Machine-learning estimates, not calculations

| Formula | Space group | System | Method | Result |
|---|---|---|---|---|
| alpha-quartz germania | - | Ti_Ge–C_Ge complex | ML-estimated HSE06 | Eb (C_Ge^{0} + Ti_Ge^{0} -> (C_Ge–Ti_Ge)^{0}, positive means attraction) 0.22 eV |
| carbon | Fd-3m | Ti_C–Si_C complex | ML-predicted HSE06 | Eb (Si_C^{0} + Ti_C^{+} -> (Si_C–Ti_C)^{+}, positive means attraction) -0.4 eV |
| A-type lanthana | - | W_La–N_O complex | ML-estimated HSE06 | Eb (N_O^{2+} + W_La^{3+} -> (N_O–W_La)^{5+}, positive means attraction) 0.19 eV |
| monoclinic zirconium dioxide | - | Zn_Zr–P_Zr complex | ML-HSE06 | Eb (P_Zr^{+} + Zn_Zr^{0} -> (P_Zr–Zn_Zr)^{+}, positive means attraction) 0.92 eV |
| 4H-SiC | P63mc | As on Si's site next to Cl on Si's site | ML-HSE06 | Eb (As_Si^{+} + Cl_Si^{-} -> (As_Si–Cl_Si)^{0}, positive means attraction) 0.83 eV |
| 2H-aluminum nitride | - | Zr_Al–O_N complex | ML-HSE06 | Eb (neutral pair from neutral constituents, positive means attraction) 1.43 eV |
| ordered Hf0.5Zr0.5O2 | Pc | Ti_Zr–Ge_Zr complex, an ordered alloy | ML-HSE06 | Eb (Ge_Zr^{0} + Ti_Zr^{-} -> (Ge_Zr–Ti_Zr)^{-}, positive means attraction) 0.13 eV |
| 2H-WSe2 | P63/mmc | Al on W's site next to C on Se's site | ML-HSE06 | Eb (neutral pair from neutral constituents, positive means attraction) 0.5 eV |
| zinc-blende Si0.5Ge0.5 | - | V_Si–Sn_Ge complex, an ordered alloy | ML-predicted HSE06 | Eb (neutral pair from neutral constituents, positive means attraction) 0.78 eV |
| beta-gallium(III) oxide | - | O_i–C_i complex | surrogate HSE06 | Eb (C_i^{0} + O_i^{2-} -> (C_i–O_i)^{2-}, positive means attraction) 0.94 eV |
| c-boron nitride | - | Cl_i–Zr_B complex | ML-HSE06 | Eb (n-type limit, EF = Ec, positive means attraction) 1.5 eV |
| wurtzite zinc(II) oxide | P63mc | V_Zn–C_Zn complex | surrogate HSE06 | Eb (C_Zn^{2+} + V_Zn^{-} -> (C_Zn–V_Zn)^{+}, positive means attraction) 2.09 eV |